Cd3SnGe4Se8 in P-6m2 (at 300 K) was studied in ML-r2SCAN+rVV10, where its lattice part of the thermal conductivity along c equals 0.6 W/(m K).
chalcopyrite MgSnSb2 (calculated at 300 K) was studied in ML-DFT-r2SCAN, where its lattice part of the thermal conductivity along c equals 8 W/(m K).
Within ML-r2SCAN+rVV10, orthorhombic K2Zn3S4 in Ibam (calculated at 300 K) is found to have a lattice part of the thermal conductivity along c of 0.9 W/(m K).
Li2BaAl4Si4O16 in Iba2 (at 300 K) was studied in ML-DFT-r2SCAN, where its lattice part of the thermal conductivity along c equals 3.2 W/(m K).
tetragonal Y2EuS4 in I-42d (calculated at 300 K) was studied in ML-DFT-r2SCAN, where its lattice part of the thermal conductivity along c equals 2.0 W/(m K).
Within ML-DFT-r2SCAN, tetragonal Ca2ZnCl6 in P4_2/mnm (calculated at 300 K) is found to have a lattice part of the thermal conductivity along c of 1.5 W/(m K).
Sr4Bi4Te7S3 in Pmc21 (at 300 K) was studied in ML-r2SCAN+rVV10, where its lattice part of the thermal conductivity along c equals 0.5 W/(m K).
Within ML-DFT-r2SCAN, orthorhombic BaSrV2O7 in Pnma (calculated at 300 K) is found to have a lattice part of the thermal conductivity along c of 0.8 W/(m K).